crystal, space group, method, spin splitting Δ_CB [meV]
MgHg3Te4, I-42m, ML-r2SCAN + SOC, 0.1
Cl3H5Sb6Se, "P-1, no. 2", ML-r2SCAN + SOC, 0.0
CeP2Sr, "R-3m, no. 166", ML-r2SCAN + SOC, 0.0
Pb2Ta2O3(SeO3)4, C2/c, ML-r2SCAN + SOC, 0.0
AsNaO8Ta2, "P21/c, no. 14", ML-r2SCAN + SOC, 0.0
MgMoSe3O12, P2, ML-r2SCAN + SOC, 3.4
Ag2F6Hf, "C2/m, no. 12", ML-r2SCAN + SOC, 0.0
N16H6Ge10Ti2, I4122, ML-r2SCAN + SOC, 0.0
P4Se10, "P-1, no. 2", ML-r2SCAN + SOC, 0.0
Ca4OCl6, P63mc, ML-r2SCAN + SOC, 0.0
Cs3PaSe6Zn2, "C2/m, no. 12", ML-r2SCAN + SOC, 0.0
ZnBe4(CN2)5, I-4, ML-r2SCAN + SOC, 0.0
La4MgS7, "Cm, no. 8", ML-r2SCAN + SOC, 0.0
GaH5I3NP5, "P-1, no. 2", ML-r2SCAN + SOC, 0.0
Cs3InI6, P42/m, ML-r2SCAN + SOC, 0.0
Al2O5Zr, "C2/c, no. 15", ML-r2SCAN + SOC, 0.0